Properties predicted by machine learning for real and hypothetical materials:

Y3V2Co2Si8 (space group Cmmm) by ML-r²SCAN => estimated E_gap 0.0 eV